Q: What does ML-r2SCAN with HSE06 band edges give for Nb3Ge on InGaAs2(110) (remark: this method failed a lab check)?
A: The electron Schottky barrier is -0.1 eV.

Q: What does ML-HSE06 with spin–orbit coupling give for GaAs0.0625P0.9375/MgS on GaAs0.625P0.375(110) (remark: this method failed a lab check)?
A: The barrier height for electrons going from the first layer to the second layer is 0.3 eV.

Task: estimate the ML model of the study of a defect (r2SCAN, against HSE06's band edges) result for As replacing P in monoclinic Cu₂P₇ (space group C2/m, #12) (remark: further charges may be stable).
Answer: ΔEf of the defect at midgap under optimal growth conditions for its formation 0.1 eV

Q: What does ML-r2SCAN give for MoPt₂Si₃ on top of ZnO(10-10)?
A: The interface energy E_int is 0.1 J/m2.